## tetragonal La₂Pd₄TaSi₃ in #99
ML-r2SCAN meta-GGA results
VLT (10 nm film): 31.1 %

## tetragonal Ca₂Ru₇ZnP₃ in #119
ML-r2SCAN meta-GGA results
Js: 0.050 T

## triclinic Y₇VO₁₆ in #1
ML-r2SCAN+U and HSE06 results
highest longitudinal piezoelectric charge constant d: 11.2 pC/N

## monoclinic Cu₂HgSiTe₂Se₂ in #5, Nᵢ center
ML-r2SCAN+rVV10, against HSE06's band edges results
depth of the defect's deepest level from the nearer band edge: 0.270 eV